Estimated by a model fitted to DFT

1. Pt3Sn(111) on Zr-ended ZrB2(0001) (aluminium diboride structure): surrogate r2SCAN+rVV10 (remark: this method has passed no lab check, and failed one on pairs that react) separation work 4.86 J/m²
2. WC-type zirconium monotelluride (10-11)/wurtzite-derived Mg2PN3(100) interface: surrogate r2SCAN+rVV10 (remark: this method failed a lab check: work of separation) ideal work of separation (W_sep) 1.5 J/m²